Rough figures, taken from calculations and perturbed at random.

Note that the approximate r2SCAN change in the band offsets of Si0.5Ge0.5 relative to Si for lead substituted for germanium or silicon at the interface of Si0.5Ge0.5 grown on Si(111) (0.65×10¹⁴ atoms/cm²) (remark: the alloy is an ordered stand-in) is about 0.00 eV.
The approximate r2SCAN result for the impurity segregation energy (interface minus bulk Al0.25Ga0.75As) of the Al0.25Ga0.75As/GaAs(001) heterojunction with an interfacial Te_As defect (0.78×10¹⁴ atoms/cm²) is about 0.0 eV.
Approximate r2SCAN puts the 3D migration energy Em (upper bound) for C migration by the interstitial mechanism in Y2O3 (Ia-3, bixbyite, charge -2) at 2.0 eV.
The approximate dielectric-dependent hybrid + spin-orbit coupling functional places the conduction band lineup (β-Al0.75In0.25GaO3 measured from β-Al0.75Ga1.25O3) for the junction between β-Ga1.25Al0.75O3 and β-In0.25Al0.75GaO3, strained to β-Al0.75Ga1.25O3 (001) at -0.19 eV.
In this work, the conduction band lineup (Ag2O measured from GaAs) for a film of Ag2O (110) (Pn-3m) on GaAs (110) (F-43m) at the approximate r²SCAN+rVV10 with HSE06 band edges level is about -1.0 eV.
